Estimated by a model fitted to DFT

At the ML-predicted r2SCAN+rVV10 level, Nb2AlC(0001) on a Mo(100) substrate shows a work of separation of 4.9 J/m^2.
At the ML-predicted r2SCAN+rVV10 level, Ti2N(110) on an ErSb(100) substrate shows a work of separation of 2.4 J/m^2.
According to ML-predicted r2SCAN+rVV10, RuO2(100) on a LiGa(110) substrate has a work of separation of 2.6 J/m^2.
At the ML-predicted r2SCAN+rVV10 level, ScAlN2(100) [wurtzite (11-20)] on a GeSe(100) substrate shows a work of separation of 1.3 J/m^2.
At the ML-predicted r2SCAN+rVV10 level, Zr5Te6(10-11) on a Cr(110) substrate shows a work of separation of 1.7 J/m^2.
At the ML-predicted r2SCAN+rVV10 level, SrRuO3(100) on a GaAs(100) substrate (remark: this method failed a lab check: work of separation) shows a work of separation of 1.8 J/m^2.
According to ML-predicted r2SCAN+rVV10, Cu(100) on a hexagonal ZnS(0001)A substrate (remark: this method failed a lab check: work of separation) has a work of separation of 1.5 J/m^2.
At the ML-predicted r2SCAN+rVV10 level, Na2Te(110) on an AlGaN2(100) [wurtzite (11-20)] substrate shows a work of separation of 0.5 J/m^2.
According to ML-predicted r2SCAN+rVV10, ZrRu(111) on an AlInN2(100) [wurtzite (11-20)] substrate (remark: this method failed a lab check: work of separation) has a work of separation of 3.5 J/m^2.
At the ML-predicted r2SCAN+rVV10 level, a K(110)/Ta-ended tungsten carbide-structured TaN(10−12) stack (remark: this method has passed no lab check, and failed one on pairs that react) shows a work of separation of 1.2 J/m^2.
According to ML-predicted r2SCAN+rVV10, F-43m CdTe(110) on P-6m2 GaSe(0001) has a work of separation of 0.2 J/m^2.
According to ML-predicted r2SCAN+rVV10, Fm-3m Cu(110) on Imma Zn2SnO4(100) [spinel (110)] (remark: this method failed a lab check: work of separation) has a work of separation of 1.8 J/m^2.
At the ML-predicted r2SCAN+rVV10 level, Sb(0001) on an Ag3PS4(010) substrate (remark: this method failed a lab check: work of separation) shows a work of separation of 0.4 J/m^2.
According to ML-predicted r2SCAN+rVV10, Sr2Ge(100) on a MgCN2(01-12) substrate has a work of separation of 0.7 J/m^2.
At the ML-predicted r2SCAN+rVV10 level, TiRe(111) on a Tb(10-11) substrate shows a work of separation of 3.8 J/m^2.
At the ML-predicted r2SCAN+rVV10 level, HfMo2(100) on a SrPd2(100) substrate shows a work of separation of 4.1 J/m^2.